Machine-learning estimates, not calculations

MgO (Fm-3m), Fe migration by the vacancy mechanism, rock-salt, on Mg's site, paired with a vacancy of Mg, charge -2 by estimated DFT-r2SCAN -> migration barrier 2.04 eV
α-Al2O3, Na–Sn defect pair (Na_i–Sn_Al) by ML-estimated DFT-HSE06 -> binding energy of the complex for neutral pair from neutral constituents (positive = bound) 3.15 eV
ZrSiO4 (I41/amd), N on O's site next to interstitial C by ML-DFT-HSE06 (remark: shallow levels aren't counted) -> (−1/−3) thermodynamic transition level above the valence band edge 5.45 eV
HfZrO4 (Pc), Ag on Hf's site next to Y on Zr's site, an ordered alloy by ML-estimated DFT-HSE06 (remark: shallow levels aren't counted) -> (0/−1) thermodynamic transition level above the valence band edge 0.9 eV
monoclinic HfO2 (P21/c), interstitial Ni next to interstitial vanadium (V, which isn't a vacancy) by ML-predicted DFT-HSE06 -> binding energy of the complex for neutral pair from neutral constituents (positive = bound) 0.53 eV
cubic Sc2O3 (Ia-3), Ni–Zn defect pair (Ni_i–Zn_Sc) by ML-DFT-HSE06 (remark: shallow levels aren't counted) -> (+2/+1) thermodynamic transition level below the conduction band edge 4.65 eV
wurtzite ZnO (P63mc), Nb–Ag defect pair (Nb_Zn–Ag_Zn) by surrogate DFT-HSE06 -> binding energy of the complex for Ag_Zn′ + Nb_Zn^{••} → (Ag_Zn–Nb_Zn)^{•} (positive = bound) 1.12 eV
diamond-cubic Ge (Fd-3m), Mn–Cl defect pair (Mn_i–Cl_i) by estimated DFT-HSE06 (remark: shallow levels aren't counted) -> (+2/+1) thermodynamic transition level above the valence band edge 0.31 eV
CaF2 (Fm-3m), Ge migration by the interstitial mechanism, fluorite-type, charge 0 by ML-DFT-r2SCAN -> migration barrier 0.88 eV
quartz-type GeO2, Mn–Fe defect pair (Mn_Ge–Fe_Ge) by surrogate DFT-HSE06 (remark: shallow levels aren't counted) -> (+2/+1) thermodynamic transition level above the valence band edge 0.41 eV
ZB GaAs, F–As defect pair (F_i–As_i) by surrogate DFT-HSE06 -> binding energy of the complex for As_i^{×} + F_i′ → (As_i–F_i)′ (positive = bound) 0.44 eV
InGaZnO4 (P2/m), Y–Ge defect pair (Y_Zn–Ge_In), ordered alloy structure by ML-DFT-HSE06 -> binding energy of the complex for Fermi level at the valence band maximum (positive = bound) -0.15 eV